Estimated by a model fitted to DFT

## polar orthorhombic HfO2, 0 state of the interstitial C atom
ML-estimated r2SCAN results
migration barrier: 1.33 eV

## silicon, P_Si-H_i complex
estimated HSE06 results
binding energy (positive if they attract) (Fermi level at mid-gap): 0.5 eV

## hafnon (HfSiO4), substitutional Ga on the Hf site directly beside substitutional Mg on the Hf site
surrogate HSE06 results
pair binding energy for a Fermi level at the conduction band's bottom: -1.84 eV

## 4H-SiC (P63mc), Cl at a C site next to Co substituting for Si
ML-predicted HSE06 results
remark: shallow levels aren't counted
thermodynamic charge transition level (-1/-2) from the valence band: 3.09 eV